Estimates, from a fitted model

Columns: ML-estimated fundamental band gap [eV]; ML-estimated bulk modulus B [GPa]; ML-estimated thermal conductivity κ [W/(m K)]; ML-estimated Debye temperature [kelvin]; ML-estimated average atomic volume [Å³]
Ag4TiSe4 = 1.28 40.4 0.361 166 23.6
InHg4P0.77Br5.23 = 2.36 20.3 0.315 112 30.3
La10Te14O = 1.14 54 0.91 198 32.4
Zn0.98Bi0.02O (P6_3mc) = 3.12 139 22.1 412 12.15
KGe2N3 = 3.29 139 14.0 555 13.34
Sr2Eu2CuCl2O4 = 2.10 71 2.52 289 18.26
Ba2LiGaSe4 = 2.63 39.1 1.20 213 27.7
Cd0.15Be0.85Te = 2.73 60 8.9 282 23.7
Cs0.8N0.2 = 1.52 6.1 0.78 68.3 58.3
Al1.9Fe0.1O3 = 4.67 225 13.8 905 9.06
KCd4Ga4.9In0.1S12 = 2.94 37.9 1.63 243 23.4
Zn1.16Cu1.548Ag0.172Sn0.99Se4 = 1.02 58 2.03 240 23.3
Na0.3Y1.9Cr0.1O2.92 = 4.64 136 3.23 481 13.91
TbHoO3 = 5.38 155 2.33 402 14.10
Ca0.89Mg0.11O = 6.73 117 10.1 649 13.35
LaSBr (P4/nmm) = 3.62 49.1 1.15 229 27.8
AgCrTeLi = 0.73 54 1.81 213 18.87
Cs3Ta2AsSe11 = 1.48 16.5 0.53 138 31.2
NdGdRh1.6Al0.4O6 = 1.81 174 2.48 416 12.01
BI0.1Cl2.9 (P6_3/m) = 5.38 5.8 1.69 140 27.2
Ca0.96Sr0.04HBr = 5.17 26.9 2.17 278 19.86
La5Ti4.85Sn0.15O17.05 = 3.69 149 1.63 469 12.43
RbEr2SiS7 = 2.98 39.5 1.01 251 23.7
Na3PrNb6Se6O30 = 3.53 54 1.32 358 14.40
Ba2InSb0.99Ta0.01Se5 = 1.93 40.8 0.57 191 29.7
Ge0.29Pb0.71Se0.9S0.1 = 0.59 40.7 0.51 174 27.3
K0.05YNa0.95Te4S10 (P4_2/nbc) = 1.73 21.2 0.86 198 26.7
Si3Fe2 = 0.57 177 10.6 704 12.12
Rb3HoF6 = 9.46 31.7 1.44 230 20.7
Tl1.9Cu0.1SnAs2S6 = 1.60 24.8 0.70 178 25.1
Y0.5Sc0.5VSe4 = 0.57 48.0 1.43 214 23.6
BaRbS3Sm = 3.48 40.6 1.62 238 29.8